Surrogate-model predictions

| Compound | Method | Remark | Work of separation W<sub>sep</sub> [J/m^2] |
|---|---|---|---|
| tetragonal PrOCl(001)/palmierite-type Ba<sub>3</sub>P<sub>2</sub>O<sub>8</sub>(0001) | ML-estimated r2SCAN+rVV10 | - | 0.24 |
| rhombohedral PdCoO<sub>2</sub>(01-12)/rhombohedral RbLuSe<sub>2</sub>(10-14) | ML-estimated r2SCAN+rVV10 | this method failed a lab check: work of separation | 0.75 |
| Fm-3m NiSi2(110) on Pbcn W2C(010) | ML-estimated r2SCAN+rVV10 | - | 3.64 |
| orthorhombic PtGe(011)/full-Heusler Co<sub>2</sub>FeGa(111) | ML-estimated r2SCAN+rVV10 | - | 3.3 |
| monoclinic Zn<sub>3</sub>Mo<sub>2</sub>O<sub>9</sub>(001)/rhombohedral TlBiTe<sub>2</sub>(0001) | ML-estimated r2SCAN+rVV10 | - | 0.42 |
| β-Co(100)/hexagonal Hf(0001) | ML-estimated r2SCAN+rVV10 | - | 4.78 |
| tetragonal MnPd(110)/monoclinic Ir<sub>4</sub>Si<sub>5</sub>(100) | ML-estimated r2SCAN+rVV10 | - | 3.09 |
| cubic Si(100)/tetragonal BiOF(001) | ML-estimated r2SCAN+rVV10 | - | 0.99 |